# Approximate values from a learned model for known or invented materials (not calculations)

* Hf3NbV2B3 (I4mm): ML-DFT-r2SCAN shear modulus 111 GPa